Compound & Space group & Case & Method & Solution energy E$_{sol}$ (elemental solute reference) [eV] \\
\hline
bcc Cu & - & dilute limit of Ti doping & ML-r²SCAN & 0.34 \\
Fe & I-43m & dilute limit of Mg doping & ML-r²SCAN & 0.99 \\
Co & Fm-3m & dilute limit of As doping & ML-r²SCAN & 0.03 \\
bcc Ta & - & dilute limit of Fe doping & ML-r²SCAN & 0.37 \\
fcc Pt & - & dilute limit of Au doping & ML-r²SCAN & 0.22 \\
V & Im-3m & dilute limit of Si doping & ML-r²SCAN & -1.56 \\
In & I4/mmm & dilute limit of Mo doping & ML-r²SCAN & 2.15 \\
Bi & R-3m & dilute limit of Mg doping & ML-r2SCAN+rVV10 & 0.38 \\